Crystal; Space group; Functional; Elastic constant C44 [GPa]
Mn9Ni2AsPd57; Pmn21; ML-r2SCAN; 65